Q: What does ML-r²SCAN+rVV10 give for amorphous Ti51H15N16Ge18 at 2.327 g/cm³ (remark: a learned potential made the glass)?
A: The E-modulus is 149 GPa.

Task: estimate the ML-DFT-r2SCAN result for amorphous tin germanium zinc oxide (Ge/(Sn+Ge+Zn) = 0.33, Zn/(Sn+Ge+Zn) = 0.2) (remark: a learned potential made the glass).
Answer: static relative permittivity εr 12

Task: estimate the ML-DFT-r2SCAN result for Ru alloyed with H (T = 600 K).
Answer: free energy change per solute atom on segregation from the bulk to grain boundaries -0.5 eV

Task: estimate the ML-DFT-r2SCAN result for the (11-22) surface plane of trigonal V15Pd3WC7 (P3m1, no. 156).
Answer: E_vac − EF 4.1 eV

Task: estimate the ML-r²SCAN+rVV10 result for amorphous indium hafnium silicon oxide (Hf/(In+Hf+Si) = 0.28, Si/(In+Hf+Si) = 0.19) (remark: a learned potential made the glass).
Answer: E-modulus 107 GPa

Q: What does ML-r²SCAN+rVV10 with HSE06 band edges give for Sn(100)/MgF2(100)?
A: The n-type Schottky barrier is 2.3 eV.

Task: estimate the ML-r²SCAN+U and HSE06 result for rhombohedral La7Mo7O30 (R-3, no. 148).
Answer: εs 27

Task: estimate the ML-DFT-r2SCAN result for monoclinic Co48Si23C (Pm, no. 6).
Answer: plasma frequency 1.8 eV

Q: What does ML-r²SCAN+rVV10 with HSE06 band edges give for the Mn_Ga defect in cubic In7GaP8 (F-43m, no. 216) (in the growth that favours it most) (remark: further charges may be stable)?
A: The energy of defect formation with the Fermi level at the gap centre is 0.4 eV.

Q: What does ML-r²SCAN+rVV10 give for C9H12Cl2N4 (P-1)?
A: The modulus of rigidity is 5 GPa.

Task: estimate the ML-HSE06+D3 result for ZnGaPS (R3m).
Answer: optical dielectric constant 6.8

Q: What does ML-r²SCAN+rVV10 give for rhombohedral InGe6Te8 (R-3, no. 148)?
A: The formation energy per atom is 0.0 eV atom⁻¹.